# Estimates from a network trained on simulations for known or invented materials

monoclinic SrSnS3 in C2/m, No. 12
functional: ML-r²SCAN+rVV10
hole density of states mass: 2.1 m_e

orthorhombic RbCaBaO4 in Pnma, No. 62
functional: ML-r²SCAN+U
hole density of states mass: 5 m_e

tetragonal MgZrSe3 in I4_1/amd, No. 141
functional: ML-r²SCAN
hole density of states mass: 1.3 m_e

triclinic Li3ZnAsO2F6 in P-1, No. 2
functional: ML-r²SCAN
hole density of states mass: 12 m_e